ordered Hg<sub>0.2</sub>Zn<sub>0.8</sub>S (space group P3m1, trigonal) was studied in ML-r²SCAN, where its electronic permittivity by r2SCAN equals 6.0. Ag interstitial migration in YScCuAg (space group P4mm, tetragonal) (path: the easiest) was studied in ML-r2SCAN on a learned potential's paths, where its migration barrier equals 0.3 eV. Within ML-r2SCAN+U, Gd<sub>2</sub>Ga<sub>7</sub>Bi<sub>7</sub>O<sub>24</sub> (space group Im-3, cubic) is found to have a formation energy of -2.0 eV/atom. the interface between Pd(111) and Y<sub>2</sub>SiO<sub>5</sub>(001) (X2 oxyorthosilicate type) was studied in ML-r2SCAN+rVV10 with HSE06 band edges, where its electron barrier equals 4.0 eV.